Key facts about Dy$_3$TaO$_{5.95}$Se$_{1.05}$
• ML-estimated mean atomic volume: 14.3 Å³
RT ML-estimated average volume per atom of CaBiIO2: 22 Å³
K2WMo2O10    ML-estimated volume per atom    15.86 Å³/atom
Take the ML-estimated volume per atom of K2Ce4Cu4Se9 to be 25 Å³.
So the ML-estimated average atomic volume of RbAgSe is 28.6 Å³ per atom.